ML estimates for real and hypothetical materials:

[ML-r2SCAN] amorphous Ti57B25Nb18 (remark: a learned potential made the glass; the modulus is about 15% above a fully relaxed glass's): Young's modulus = 141 GPa
[ML-r²SCAN+rVV10] glassy B3C94H3 (at.%, 2.377 g/cc) (remark: a learned potential made the glass): Young's modulus = 316 GPa
[ML-r²SCAN+rVV10] glassy Ge15Sb44Te21Se20 (remark: a learned potential made the glass): Young's modulus = 26 GPa
[ML-r²SCAN+rVV10] glassy Si95H5 (at.%, 2.249 g/cc) (remark: a learned potential made the glass): Young's modulus = 109 GPa
[ML-r²SCAN+rVV10] amorphous Zn71Ge21W8 oxide (remark: a learned potential made the glass): Young's modulus = 80 GPa
[ML-r²SCAN+rVV10] glassy 86Sc2O3·14La2O3 (remark: a learned potential made the glass): Young's modulus = 126 GPa
[ML-r²SCAN+rVV10] glassy 40.8Ga2O3·39.4ZnO·19.7SnO2 (remark: a learned potential made the glass): Young's modulus = 112 GPa
[ML-r2SCAN] non-crystalline Fe52Co18B30 (remark: a learned potential made the glass; the modulus is about 15% above a fully relaxed glass's): Young's modulus = 203 GPa
[ML-r²SCAN+rVV10] glassy 79GeO2·21TiO2 (remark: a learned potential made the glass): Young's modulus = 48 GPa
[ML-r²SCAN+rVV10] glassy Lu0.72Al0.28O0.571N0.619 (remark: a learned potential made the glass): Young's modulus = 132 GPa
[ML-r²SCAN+rVV10] amorphous Co75Zr25 oxide (remark: a learned potential made the glass): Young's modulus = 116 GPa
[ML-r²SCAN+rVV10] glassy B20C14N10H56 (at.%, 2.368 g/cc) (remark: a learned potential made the glass): Young's modulus = 301 GPa
[ML-r2SCAN] non-crystalline Mg71Fe20Hf9 (remark: a learned potential made the glass; the modulus is about 15% above a fully relaxed glass's): Young's modulus = 53 GPa
[ML-r²SCAN+rVV10] glassy 34.3Ga2O3·44.3SnO2·8.6Al2O3·12.9ZnO (remark: a learned potential made the glass): Young's modulus = 127 GPa
[ML-r²SCAN+rVV10] amorphous Sb34Sc11In28Te27 (remark: a learned potential made the glass): Young's modulus = 35 GPa
[ML-r²SCAN+rVV10] glassy As20Sb23Te57 (remark: a learned potential made the glass): Young's modulus = 21 GPa
[ML-r²SCAN+rVV10] glassy Al0.64Ba0.36O0.96N0.24 (remark: a learned potential made the glass): Young's modulus = 82 GPa
[ML-r²SCAN+rVV10] amorphous Bi57Ta43 oxide (remark: a learned potential made the glass): Young's modulus = 63 GPa
[ML-r²SCAN+rVV10] glassy 64.4BaO·20.7ZnO·8Al2O3·6.9B2O3 (remark: a learned potential made the glass): Young's modulus = 47 GPa
[ML-r²SCAN+rVV10] glassy Ge8Sb37P27Te28 (remark: a learned potential made the glass): Young's modulus = 29 GPa
[ML-r²SCAN+rVV10] amorphous Zn50W22In16Ge12 oxide (remark: a learned potential made the glass): Young's modulus = 72 GPa
[ML-r²SCAN+rVV10] glassy C57S43 (2.632 g/cc) (remark: a learned potential made the glass): Young's modulus = 148 GPa
[ML-r²SCAN+rVV10] amorphous Ge47Hf38Zn15 oxide (remark: a learned potential made the glass): Young's modulus = 97 GPa
[ML-r2SCAN] glassy Ta40Cu30Na5N25 (remark: a learned potential made the glass; the modulus is about 15% above a fully relaxed glass's): Young's modulus = 132 GPa